Estimated by a model fitted to DFT

We ran ML-predicted r²SCAN+rVV10 on Pm-3m RbCaF3(100) on F-43m ScPdSb(110) and found that its work of separation is 0.9 J/m².

We ran ML-predicted r²SCAN+rVV10 on the Al(111)–TiSi(001) interface (remark: this method has passed no lab check, and failed one on pairs that react) and found that its work of separation is 2.3 J/m².

When I4/mmm TiGa3(101) on Fm-3m NaI(100) is calculated with ML-predicted r²SCAN+rVV10 (remark: this method failed a lab check: work of separation), the work of separation is 0.36 J/m².

We ran ML-predicted r²SCAN+rVV10 on the Nb(110)–MoN(0001) interface (remark: this method has passed no lab check, and failed one on pairs that react) and found that its work of separation is 4.98 J/m².

We ran ML-predicted r²SCAN+rVV10 on InP(110) on Ca2Ga2O5(010) and found that its work of separation is 0.9 J/m².

When the Cu3Au(111)–Ta2O5(110) interface is calculated with ML-predicted r²SCAN+rVV10 (remark: this method failed a lab check: a work of adhesion's change between two substrates), the work of separation is 1 J/m².

We ran ML-predicted r²SCAN+rVV10 on Im-3m Fe(110) on Pm-3m ZrIr3(111) and found that its work of separation is 5.01 J/m².

When Te(10-10) on ZrSe3(001) is calculated with ML-predicted r²SCAN+rVV10, the work of separation is 0.25 J/m².

We ran ML-predicted r²SCAN+rVV10 on ZrSe3(001) on ZnGeAs2(100) and found that its work of separation is 0.21 J/m².

When WC(10-10) on YbPd(110) is calculated with ML-predicted r²SCAN+rVV10, the work of separation is 2.99 J/m².

When the Sr(111)–Ti-terminated Ti2AlC(0001) interface is calculated with ML-predicted r²SCAN+rVV10 (remark: this method has passed no lab check, and failed one on pairs that react), the work of separation is 1.91 J/m².

When CoGe2(111) on RhTe(10-10) is calculated with ML-predicted r²SCAN+rVV10, the work of separation is 1.64 J/m².

When TaB(001) on rock-salt NbN(100) is calculated with ML-predicted r²SCAN+rVV10, the work of separation is 3.78 J/m².

We ran ML-predicted r²SCAN+rVV10 on the RuAl(110)–corundum-type In2O3(11−20) interface (remark: this method failed a lab check: a work of adhesion's change between two substrates) and found that its work of separation is 2.51 J/m².

When RbTmS2(0001) on Sr4P2O(110) is calculated with ML-predicted r²SCAN+rVV10, the work of separation is 0.76 J/m².

When the Sr(111)–HfSi(111) interface is calculated with ML-predicted r²SCAN+rVV10 (remark: this method has passed no lab check, and failed one on pairs that react), the work of separation is 1.62 J/m².